To the reader: each result here is what a machine-learned model estimates the named functional would give, not a calculation or measurement. Some random noise has been added.

System: a nearest-neighbor As_N–Sb_N pair in wurtzite GaN (P6_3mc, hexagonal); functional: estimated HSE06 hybrid DFT; binding energy for neutral pair from neutral constituents (energy released on pairing): 0.6 eV.
Within estimated r2SCAN meta-GGA, the work of adhesion (energy per area to part the interface into relaxed surfaces, leaving the impurity where the energy is lower) for Pt(111) bonded to B-terminated TiB₂(0001) with F at a coverage of 1/4 ML in between (remark: not checked against measurements) comes to 1.2 J/m2.
At the estimated HSE06 hybrid DFT level, the binding energy (positive if they attract) (between neutral defects) for a pair made of Co replacing Ga and a Mn interstitial defect in InGaZnO₄ (P2/m, long-range-ordered alloy) is 1.68 eV.
Estimated r2SCAN meta-GGA interfacial dopant segregation energy for an interstitial Ni atom at the interface between Ru and Ge(111) (remark: an idealized interface): -1.1 eV.
With the estimated r2SCAN meta-GGA functional, the impurity-modified work of separation for Pd₂Si(10-11) covered first with 8.2e14 atoms/cm² of S and then with W(110) (remark: not checked against measurements) works out to about 0.54 J/m2.
For Bi(0001) on Ti₂N(101) with a sheet density of 6.2e14 F atoms per cm² trapped beneath the film (remark: this method has passed no lab check, and failed one on pairs that react), the estimated r2SCAN+rVV10 work of separation (relaxed, with the impurity staying on whichever surface gives the lower energy) is 0.3 J/m2.
Property: binding energy of the added interstitial; system: the vacancy-centred GaV cluster in germanium with one O atom in an interstitial position attached (remark: all defects neutral); estimated HSE06 hybrid DFT value: 2.3 eV.
The value we adopt for the estimated HSE06 hybrid DFT binding energy for neutral defects (positive = bound) of Ti_N–V_N in sinoite (Si2N2O) is 2.5 eV.
The entry for the Cu(001)/Mo₂C(111) interface after the addition of 4.1 atoms of N per square nanometre (remark: not checked against measurements) records the estimated r2SCAN meta-GGA relaxed work of separation (cost per unit area of detaching the film, with the impurity on the more favourable face) as 2.3 J/m2.
What does estimated r2SCAN meta-GGA give for the segregation energy (energy change on moving the dopant from inside the semiconductor to its most stable interface site) of Se at a site normally held by Si at the interface of Pt on Si(100) (remark: an idealized interface)? -2.3 eV.
With estimated HSE06 hybrid DFT, the association energy (> 0 is attractive) for neutral defects for Ag on W's site next to Fe on W's site in 2H-WSe2 (P63/mmc) is 0.9 eV.
When the Rh(111)/Ta-terminated tungsten carbide-structured TaN(0001) interface after the addition of a sheet density of 1.9e14 B atoms per cm² (remark: not checked against measurements) is treated with estimated r2SCAN meta-GGA, the interfacial work of separation is about 6.2 J/m2.
